Output of a DFT surrogate for real and hypothetical materials (not calculations)

We ran ML-r2SCAN+rVV10 on Cu(111) on O-ended PdCoO2(0001) (delafossite structure) (remark: this method failed a lab check) and found that its work of separation (WoS) is 2.89 J m⁻². We ran ML-DFT (r2SCAN) on the PtCoO₂/Si (001) interface and found that its interfacial energy per unit area (γ_int) is -4.82 J m⁻². When ruthenium aluminum boride (RuAlB) (Pmmn, no. 59) is calculated with ML-DFT (r2SCAN), the estimated band gap Eg is 0.00 eV. We ran ML-DFT (r2SCAN) on the (001) surface of Ga2CuIr3 (P4/mmm) and found that its WF is 4.54 eV. We ran ML-DFT (r2SCAN) on a (211)-oriented surface of Ta-Nb-Ru compound Ta₂NbRu₃ (P4/mmm, no. 123) and found that its surface formation energy is 2.50 J m⁻². When the IrTe₂/Si (001) interface is calculated with ML-DFT (r2SCAN), the interfacial energy per unit area (γ_int) is 0.52 J m⁻². When rubidium niobium sulfide (Rb₃NbS₄) (Fdd2, no. 43) is calculated with ML-DFT (r2SCAN), the E_form is -1.44 eV per atom. We ran ML-DFT-PBEsol on scandium ruthenium carbide (Sc₃RuC₄) (Immm, no. 71) and found that its shear modulus G is 123 GPa.